Estimated by a model fitted to DFT

## AlN(10-10) [P6₃mc]/BiAlO₃(11-20) [R3c]
ML-predicted r2SCAN+rVV10 results
work of separation: 2.27 J m⁻²

## V₃B₂(201) [P4/mbm]/Nb₄AlC₃(0001) [P6₃/mmc]
ML-predicted r2SCAN+rVV10 results
work of separation: 5.16 J m⁻²